Estimates for ideal, clean interfaces

| Compound | Theory | Remark | Work of separation [J/m²] |
|---|---|---|---|
| cubic Cu(111) covered by cubic Al(100) | ML-predicted r2SCAN+rVV10 | - | 3.1 |
| cubic RhSi(110) covered by cubic Cu₁₅Si₄(110) | ML-predicted r2SCAN+rVV10 | - | 2.9 |
| monoclinic Sc₂Si₂O₇(010) covered by cubic AgI(110) | ML-predicted r2SCAN+rVV10 | - | 0.6 |
| Fm-3m Cu(111) on P6222 NbGe2(10-10) | ML-predicted r2SCAN+rVV10 | - | 2.6 |
| cubic ZnCr₂O₄(110) covered by hexagonal AlB₂(10-11) | ML-predicted r2SCAN+rVV10 | this method failed a lab check: work of separation | 2.3 |
| tetragonal TiH₂(112) covered by cubic TaN(100) | ML-predicted r2SCAN+rVV10 | - | 2.7 |
| C2/c Y2GeO5(10-1) on F-43m Li2AgSb(100) | ML-predicted r2SCAN+rVV10 | - | 1.3 |
| cubic NbC(100) covered by orthorhombic Ir₂Si(010) | ML-predicted r2SCAN+rVV10 | - | 3.1 |
| cubic CoSi₂(110) covered by hexagonal Hf(0001) | ML-predicted r2SCAN+rVV10 | - | 4.4 |
| cubic HfPdSn(100) covered by hexagonal Co(0001) | ML-predicted r2SCAN+rVV10 | this method failed a lab check: work of separation | 3.4 |
| Cmcm La3TaO7(001) on Fd-3m MgSc2S4(110) | ML-predicted r2SCAN+rVV10 | - | 1.1 |
| Immm Nb3B4(101) on P-6m2 NbN(10-10) | ML-predicted r2SCAN+rVV10 | - | 2.5 |